# Values estimated by a neural network for possibly hypothetical materials (not simulated directly)

Task: estimate the ML-r²SCAN+rVV10 result for non-crystalline Hf<sub>0.72</sub>Si<sub>0.16</sub>Zr<sub>0.12</sub>O<sub>1.505</sub>N<sub>0.33</sub> (remark: a learned potential made the glass).
Answer: ΔE<sub>f</sub> -3.2 eV per atom

Q: What does ML-HSE06 give for the BaCs<sub>2</sub>I<sub>4</sub>(001) surface (C2) (from the bulk band edges)?
A: The ionization energy is 6.1 eV.

Task: estimate the ML-r2SCAN result for InZr on top of amorphous Al<sub>2</sub>O<sub>3</sub> (remark: a learned potential made the glass).
Answer: ideal work of separation with unrelaxed surfaces 1.1 J/m²

Task: estimate the ML-r²SCAN+rVV10 result for CoK<sub>2</sub>LiSb<sub>2</sub> (Ibam).
Answer: plasma energy 1.3 eV

Q: What does an ML model of the study of a defect (r²SCAN, against HSE06's band edges) give for a H interstitial defect in Al<sub>2</sub>GeMgN<sub>4</sub> (I-42m) (remark: further charges may be stable)?
A: The defect formation energy (DFE) with E<sub>F</sub> at the center of the band gap, under defect-favoring growth conditions is 1.6 eV.

Q: What does ML-HSE06 give for substitutional Cr on the Ga site in BaF<sub>6</sub>GaIn (P3m1) (remark: further charges may be stable)?
A: The charge-state transition level (+/0) referenced to the VBM is 1.1 eV.

Q: What does ML-r2SCAN give for IrTi<sub>3</sub> (Pm-3m)?
A: The orientation-averaged linear expansion coefficient α(300 K) is 8 ×10⁻⁶ K⁻¹.

Q: What does ML-HSE06 give for BaHf2Se4 (Cmcm)?
A: The predicted band gap is 0.0 eV.